Ge3La2Mg3Zn3 [P-62m] by ML-r2SCAN meta-GGA => elastic modulus c12 35 GPa
AgCuPdTm3Y3 [P-6] by ML-r2SCAN meta-GGA => elastic modulus c12 50 GPa
NaZr2TiF11 [C2/m] by ML-r2SCAN+U => elastic modulus c12 35 GPa
Ti9Mo4S [P63/mmc] by ML-r2SCAN meta-GGA => elastic modulus c12 127 GPa
CaFe [R-3m] by ML-r2SCAN+rVV10 => elastic modulus c12 27 GPa
Ag6Cu4F24O3Pd2 [Pnna] by ML-r2SCAN meta-GGA => elastic modulus c12 53 GPa
Au3PS4 [Pmn21] by ML-r2SCAN+rVV10 => elastic modulus c12 29 GPa
Au3Mg5 [P4/mmm] by ML-r2SCAN meta-GGA => elastic modulus c12 65 GPa
CuGe2LaPd [P4/nmm] by ML-r2SCAN meta-GGA => elastic modulus c12 57 GPa
B4HfLaPt4 [P4mm] by ML-r2SCAN meta-GGA => elastic modulus c12 157 GPa
Sr3Pd2As4 [C2/m] by ML-r2SCAN+rVV10 => elastic modulus c12 45 GPa
CrLuO4 [I4122] by ML-r2SCAN+U => elastic modulus c12 67 GPa